We used a machine-learned model to estimate what the named method would give for every value below; these are not calculations or measurements. Some random noise has been added.

The ML-predicted r2SCAN value of the relaxed interfacial work of separation for Ce(001) bonded to C40-type TaSi2(10-11) with 5.4e14 Zr atoms per square centimetre in between (remark: not checked against measurements) is 1.9 J/m2.
Within ML-predicted r2SCAN, the relaxed separation work (lower of the values for leaving the impurity on the film or on the substrate) for V-ended V3Si(001) (A15 structure) covered first with O at 0.83 monolayer coverage and then with Mo(110) (remark: not checked against measurements) comes to 2.0 J/m2.
Result for the Al(001)/C54-type TiSi2(111) boundary decorated with 8.9 atoms/nm² of F (remark: not checked against measurements), ML-predicted r2SCAN level, separation energy per unit area (after relaxation, impurity kept on the side that minimizes the energy): 0.38 J/m².
The entry for Ag(001) in contact with Ti2N(101) (anti-rutile structure) across an interface containing 8.2e14 Ti atoms per square centimetre (remark: not checked against measurements) records the ML-predicted r2SCAN interfacial work of separation (both surfaces relaxed, impurity retained by the one that binds it more strongly) as 2.7 J/m².
The ML-predicted r2SCAN functional places the relaxed separation work for the TiN(001)/Si2N2O(110) (sinoite structure) stack with Cl at a dose of 1.1e15 cm^-2 between the layers (remark: not checked against measurements) at 0.7 J/m2.
ML-predicted r2SCAN puts the relaxed separation energy per unit area for the Sn(100)/HfO2(001) (baddeleyite structure) boundary decorated with F at a coverage of 1.00 ML (remark: not checked against measurements) at 1.5 J/m2.
Going by ML-predicted r2SCAN, the work of separation (relaxed, with the impurity staying on whichever surface gives the lower energy) for NiAl(110) on Ti-ended TiB2(0001) (aluminium diboride structure) with an amount of C equivalent to 0.44 ML trapped beneath the film (remark: not checked against measurements) should be about 3.71 J/m².
ML-predicted r2SCAN puts the work of separation (relaxed, with the impurity staying on whichever surface gives the lower energy) for the Ag(111)/HfO2(101) (tetragonal zirconia structure) interface with an amount of F equivalent to 2/3 ML (remark: not checked against measurements) at 1.1 J/m2.
Next is the interface between Ag(001) and WO2(111) (tugarinovite structure) containing F at a coverage of 0.23 ML (remark: not checked against measurements), where ML-predicted r2SCAN puts the separation energy per unit area (after relaxation, impurity kept on the side that minimizes the energy) at about 0.6 J/m2.
The ML-predicted r2SCAN+rVV10 relaxed interfacial work of separation for Au(111) on BeO(11-20) (wurtzite structure) with Cl at a coverage of 0.13 ML trapped beneath the film (remark: this method failed a lab check: a work of adhesion's change between two substrates) is 0.32 J/m².
